SnGeSeSO2 (space group Pm), (001) surface, from the bulk band edges
functional: ML-r2SCAN+U
ionisation energy: 6.78 eV

(103) Ca1 Nb2 O8 Th1 surface (space group I-4, #82), from the bulk band edges
functional: ML-DFT-HSE06
ionisation energy: 8.28 eV

(11-20) O12 Sc6 W1 surface (space group R-3, #148), from the bulk band edges
functional: ML-DFT-HSE06
ionisation energy: 5.82 eV

BeZrN2 (space group I41/amd), (112) surface, from the bulk band edges
functional: ML-DFT-HSE06
ionisation energy: 4.92 eV

(011) Br7 Cl6 Cu2 Rb6 U1 surface (space group P1, #1), from the bulk band edges
functional: ML-r2SCAN+rVV10
ionisation energy: 4.77 eV

CsLi2BSe3 (space group Pmmn), (110) surface, from the bulk band edges
functional: ML-DFT-HSE06
ionisation energy: 5.12 eV

(-111) Gd1 O6 Sb1 Sr2 surface (space group P-1, #2), from the bulk band edges
functional: ML-DFT-HSE06
ionisation energy: 6.94 eV

(001) Ag12 Ir4 N2 O10 P2 Ti2 surface (space group P21/c, #14), from the bulk band edges
functional: ML-r2SCAN+U+rVV10
ionisation energy: 5.14 eV

(100) Ca2 Cd1 O6 W1 surface (space group P21/c, #14), from the bulk band edges
functional: ML-DFT-r2SCAN
ionisation energy: 6.58 eV

LiYF4 (space group I41/amd), (110) surface, from the bulk band edges
functional: ML-DFT-HSE06
ionisation energy: 10.68 eV

(100) O1 Si1 Tl1 surface (space group P-1, #2), from the bulk band edges
functional: ML-DFT-r2SCAN
ionisation energy: 4.08 eV

(100) H8C12SOF2 surface (space group P4/n, #85), from the bulk band edges
functional: ML-DFT-HSE06
ionisation energy: 6.12 eV

(100) Cu1 F1 Na1 O4 S1 surface (space group C2/c, #15), from the bulk band edges
functional: ML-DFT-r2SCAN
ionisation energy: 7.23 eV

C14H12N2O8 (space group Cc), (111) surface, from the bulk band edges
functional: ML-DFT-HSE06
ionisation energy: 6.84 eV

(231) Ba1 Na2 Si4 surface (space group Ima2, #46), from the bulk band edges
functional: ML-DFT-HSE06
ionisation energy: 3.26 eV

(10-10) K6 Mg1 S4 surface (space group P63mc, #186), from the bulk band edges
functional: ML-DFT-HSE06
ionisation energy: 3.41 eV

(010) Cu1 La1 Se2 Sr1 Te1 surface (space group Cmcm, #63), from the bulk band edges
functional: ML-DFT-r2SCAN
ionisation energy: 3.25 eV

Cs2SCl6 (space group Fm-3m), (331) surface, from the bulk band edges
functional: ML-DFT-HSE06
ionisation energy: 7.06 eV

(10-1) Ge2 O5 Sr1 surface (space group C2/c, #15), from the bulk band edges
functional: ML-DFT-HSE06
ionisation energy: 7.92 eV

AgBiP2Se6 (space group Fddd), (111) surface, from the bulk band edges
functional: ML-DFT-r2SCAN
ionisation energy: 5.47 eV

BaZnSnS4 (space group Ama2), (031) surface, from the bulk band edges
functional: ML-r2SCAN+rVV10
ionisation energy: 6.25 eV

AlOF (space group I41/a), (112) surface, from the bulk band edges
functional: ML-DFT-r2SCAN
ionisation energy: 9.37 eV

(010) O4 Sn1 Zr1 surface (space group Cmmm, #65), from the bulk band edges
functional: ML-DFT-r2SCAN
ionisation energy: 7.91 eV

(11-3) Hg1 Na2 S2 surface (space group P21/c, #14), from the bulk band edges
functional: ML-DFT-HSE06
ionisation energy: 5.44 eV

(01-11) Cl3 Na2 O9 Tl1 surface (space group P-3m1, #164), from the bulk band edges
functional: ML-DFT-r2SCAN
ionisation energy: 6.88 eV

(101) O6 Pb1 Pt2 Sr1 surface (space group I-42m, #121), from the bulk band edges
functional: ML-DFT-HSE06
ionisation energy: 5.12 eV

Mg3V2O8 (magnesium orthovanadate) (space group Cmce, #64), (010) surface plane, from the bulk band edges
functional: ML-DFT-r2SCAN
ionisation energy: 8.67 eV

LuN (lutetium mononitride) (space group Fm-3m, #225), (311) surface plane, from the bulk band edges
functional: ML-DFT-r2SCAN
ionisation energy: 3.14 eV

Al4Te3 (space group Pnnm), (100) surface, from the bulk band edges
functional: ML-DFT-HSE06
ionisation energy: 4.79 eV

C4H7Cl3O (space group P21/c), (011) surface, from the bulk band edges
functional: ML-DFT-HSE06
ionisation energy: 7.28 eV

(001) C1 O3 Ru1 surface (space group P21/m, #11), from the bulk band edges
functional: ML-DFT-HSE06
ionisation energy: 6.64 eV

(0001) Ba5 Nb4 O15 surface (space group P-3c1, #165), from the bulk band edges
functional: ML-DFT-HSE06
ionisation energy: 6.00 eV